{"compound": "Sc2Pt2SbAs", "space_group": "Pm", "system": "neutral As vacancy, As-rich", "method": "ML-r2SCAN+rVV10", "defect formation energy [eV]": 3.83}